Q: What does ML-DFT-r2SCAN give for rhombohedral KAlW2O8 (R-3m)?
A: The ε_elec from r2SCAN is 2.8.

Q: What does ML-DFT-r2SCAN give for monoclinic Ba3Sr5Cu6Pu2O24 (Cm)?
A: The formation enthalpy is -2.1 eV atom⁻¹.

Q: What does ML-DFT-HSE06 give for triclinic RbNaTe2O7 (P-1)?
A: The high-frequency dielectric constant is 3.0.

Task: estimate the ML-r²SCAN+U result for monoclinic K4Fe2Mo3O14 (C2/m).
Answer: formation enthalpy -2.0 eV atom⁻¹

Task: estimate the ML-DFT-r2SCAN result for monoclinic Sr2CuO3 (C2/m).
Answer: high-frequency dielectric constant 5.0

Task: estimate the ML-r²SCAN+rVV10 with HSE06 band edges result for α-In2Se3 monolayer (octahedral In down) on a Rh (110) electrode (remark: this method failed a lab check).
Answer: ΦBn -0.2 eV

Q: What does ML-r²SCAN+rVV10 give for monolayer PtS2 on Sn(101)?
A: The unrelaxed work of separation W_sep is 0.5 J m-2.

Q: What does an ML model of the study of adsorption in HSE06 (starting from r²SCAN's structures) give for the (1110) surface of orthorhombic GeRh (Imma)?
A: The DFT-HSE06 adsorption energy of atomic hydrogen is -0.3 eV.

Q: What does ML-DFT-r2SCAN give for a neutral S vacancy (V_S) in tetragonal MgCd3S4 (P-4m2) (μ_S at the S-rich limit)?
A: The E_f is 3.1 eV.

Q: What does ML-DFT-HSE06 give for chlormanganokalite (K4MnCl6)?
A: The predicted energy band gap is 5.4 eV.

Q: What does ML-DFT-PBEsol give for a neutral Zn vacancy (V_Zn) in hexagonal Se12Zn2Si7 (P-6) (μ_Zn at the Zn-rich limit)?
A: The E_f is 1.8 eV.

Q: What does ML-r²SCAN+rVV10 give for BiOI monolayer on a graphite electrode?
A: The unrelaxed work of separation W_sep is 0.3 J m-2.